{"formula": "Mn2VTa", "sg": "P4/mmm, tetragonal", "xc": "ML-r²SCAN", "interband ε2 at 3 eV": 30.9}
{"formula": "InCuSrS3", "sg": "Pbam, orthorhombic", "xc": "ML-r2SCAN + SOC", "linear spin-splitting coefficient of the conduction band [eV Å]": 0.0000}
{"formula": "In10Mg9Te6", "sg": "P-62m, hexagonal", "xc": "ML-r²SCAN", "reflectivity at the bottom of the spectral dip [%]": 56.7}
{"formula": "MgSr2TeO6", "sg": "P2_1/c, monoclinic", "xc": "ML-r2SCAN+rVV10", "crystal binding energy relative to isolated atoms [eV per atom]": 5.17}
{"formula": "Ir3GaSi2", "sg": "P2_1/m, monoclinic", "xc": "ML-r²SCAN", "crystal binding energy relative to isolated atoms [eV per atom]": 6.19}
{"formula": "cubic GaN(110)/cubic InP(111)B", "xc": "ML-r2SCAN+rVV10 with HSE06 band edges", "conduction band offset Ec(GaN) − Ec(InP) [eV]": 0.60}
{"formula": "InxGa1−xAs (x = 0.3125)/In0.3125Al0.6875As0.625Sb0.375 heterojunction, coherently strained to (001)-oriented GaAs", "xc": "ML-HSE06 + SOC", "predicted band gap Eg of In0.3125Ga0.6875As [eV]": 0.87}
{"formula": "Pr(SN2)Cl", "sg": "P21/m", "xc": "ML-HSE06", "electronic polarizability αe [Å³ per formula unit]": 12.1}